Within ML-r2SCAN+U, TiMn₃O₈ (P6₃mc) is found to have an energy gain of the FM state over the most stable alternative spin configuration of -2 meV per magnetic atom.

Within ML-r2SCAN meta-GGA, Al₃Ga₇Fe₇B₇Ru₉ (P3m1) is found to have a D(EF) of 0.327 per eV per atom.

Au₁₅Ga₃Ca (P2/c) was studied in ML-r2SCAN meta-GGA, where its luminous transmittance T_lum for a 10 nm thin film equals 31.0 %.

AlCo₆Y₁₂ (Im3̄) was studied in ML-r2SCAN meta-GGA, where its bulk modulus equals 54 GPa.